# Learned estimates of DFT results for materials that may not exist

Crystal; Symmetry; Case; Functional; Remark; Result
Na2MgU2H2O7; #14; -; ML-r2SCAN; -; electronic permittivity 3.92
PdIn in contact with Si(110); -; -; ML-r2SCAN; -; interface energy 0.62 J/m²
TiSn2; #164; -; ML-r2SCAN; -; predicted band gap 0.00 eV
Mo2OS3; P3m1; neutral Mo vacancy, Mo-rich; ML-r2SCAN+rVV10; -; formation energy 7.07 eV
Hf5MgRu6; #71; -; ML-r2SCAN; -; plasma frequency 4.74 eV
a-Te0.52Al0.37Sc0.11O1.76; -; -; ML-r2SCAN; a learned potential made the glass; formation energy -2.21 eV/atom
Rb3Fe3Cd4; P-3m1; (0001) surface; ML-LDA; -; work function 2.15 eV
β-Al1.5In0.5O3/β-Al1.25In0.5Ga0.25O3 on β-In0.25Ga1.75O3(010); -; -; an ML model of a dielectric-dependent hybrid+SOC; this method failed a lab check; electron barrier from the first layer into the second -0.39 eV